Predictions of a model fitted to DFT

Calculations on Pt$_{2}$SrCa$_{3}$O$_{9}$ [P-3m1, No. 164] with ML-DFT-r2SCAN yield a plasma energy of 1.35 eV.

Calculations on a film of Sc$_{2}$Zr$_{2}$O$_{7}$ on Ga$_{2}$AsSb with ML-r2SCAN with hybrid band edges (remark: a learned potential made the glass; this method failed a lab check) yield a ΔE$_{c}$ (Sc$_{2}$Zr$_{2}$O$_{7}$ relative to Ga$_{2}$AsSb) of 2.21 eV.

Calculations on W$_{18}$H$_{20}$N$_{2}$Se$_{2}$ [C2/c, No. 15] with ML-r2SCAN+rVV10 yield a compression modulus of 110 GPa.

With ML-r2SCAN with HSE06 band edges, we obtain for a calcium self-interstitial (Ca$_{\mathrm{i}}$) in Ca$_{3}$Ge$_{2}$O$_{7}$ [Cmc2$_{1}$, No. 36] (at the allowed chemical potentials that minimize its formation energy) (remark: further charges may be stable) a formation energy with the Fermi level at midgap of 3.49 eV.

Calculations on amorphous Hf$_{0.66}$Al$_{0.34}$O$_{0.73}$N$_{0.73}$ with ML-r2SCAN+rVV10 (remark: a learned potential made the glass) yield a mass per unit volume of 8.19 g/cm^3.

Calculations on the (130) surface of Cu5Al3 [Cmmm] with ML-DFT-r2SCAN yield a specific surface energy of 1.42 J/m².

With ML-r2SCAN+rVV10, we obtain for Ga$_{15}$MoSi$_{8}$Te$_{8}$ [C2, No. 5] a formation energy per atom of -0.10 eV/atom.

With ML-r2SCAN with HSE06's shift, we obtain for amorphous Al$_{2}$O$_{3}$-MgO-SiO$_{2}$-WO$_{3}$ (molar ratio 23.5:35.8:27.2:13.6) (remark: a learned potential made the glass; this method failed a lab check) an estimated E$_{g}$ (Tauc) of 4.86 eV.

Calculations on the (110) face of Hf$_{3}$Ga [P-1, No. 2] with ML-RPBE yield an E$_{ad}$ of H using RPBE of -0.87 eV.

Calculations on sulfur-site fluorine (FS) in Mn$_{4}$GeS$_{8}$ [F222, No. 22] (at the allowed chemical potentials that minimize its formation energy) with ML-r2SCAN+rVV10 with HSE06 band edges (remark: further charges may be stable) yield a formation energy with the Fermi level at midgap of 0.83 eV.

Calculations on the (0001) face of Zn$_{3}$HgSe$_{3}$S [R3m, No. 160] (from the bulk band edges) with ML-DFT-r2SCAN yield an ionization potential of 5.62 eV.

With ML-r2SCAN with HSE06 band edges, we obtain for a film of Pd$_{2}$As on germanium(100) (remark: this method failed a lab check) an n-type Schottky barrier height of 0.64 eV.